The ML-estimated low-frequency dielectric constant of As₂Li₅O₁₁Rb₂Sb (room temperature) is 11.0.
The ML-estimated low-frequency dielectric constant of AsKS₆Te₂ (Pnma) (room temperature) is 21.7.